Surrogate-model predictions

Pm-3m Ti3InN(100) on Pm-3m ScAl3(110) was studied in surrogate r2SCAN+rVV10, where its work of separation equals 2.95 J m⁻².
P63/mmc Nb4AlC3(0001) on P63mc BeO(10-10) was studied in surrogate r2SCAN+rVV10 (remark: this method failed a lab check: work of separation), where its work of separation equals 1.36 J m⁻².
the TaN(101̄0) [P6̄m2]/tetragonal Fe₂B(211) interface was studied in surrogate r2SCAN+rVV10, where its work of separation equals 2.44 J m⁻².
R-3c Zr3O(10-11) on P-6m2 MoC(10-10) was studied in surrogate r2SCAN+rVV10, where its work of separation equals 4.46 J m⁻².
Within surrogate r2SCAN+rVV10, the rhombohedral CaPtF₆(011̄2)/TiO₂(101) [I4₁/amd] interface is found to have a work of separation of 0.62 J m⁻².
Within surrogate r2SCAN+rVV10, the trigonal ZrTe₂(0001)/cubic V₃Sb(111) interface is found to have a work of separation of 1.99 J m⁻².
the cubic YH₂(111)/rhombohedral SrNiF₆(101̄0) interface was studied in surrogate r2SCAN+rVV10 (remark: this method failed a lab check: work of separation), where its work of separation equals 5.58 J m⁻².
the CoAl(110)/In₂O₃(110) (bixbyite type) interface was studied in surrogate r2SCAN+rVV10 (remark: this method failed a lab check: a work of adhesion's change between two substrates), where its work of separation equals 2.06 J m⁻².
Pm-3m Ti3InN(100) on P-3m1 Ta2C(10-10) was studied in surrogate r2SCAN+rVV10, where its work of separation equals 5.04 J m⁻².
Within surrogate r2SCAN+rVV10, the tetragonal TiAl₃(101)/cubic TiIr₃(100) interface is found to have a work of separation of 5.26 J m⁻².
the hexagonal HfB₂(101̄1)/cubic La(110) interface was studied in surrogate r2SCAN+rVV10, where its work of separation equals 2.87 J m⁻².
the B2 TbMg(100)/cubic Si(110) interface was studied in surrogate r2SCAN+rVV10 (remark: this method failed a lab check: work of separation), where its work of separation equals 3.05 J m⁻².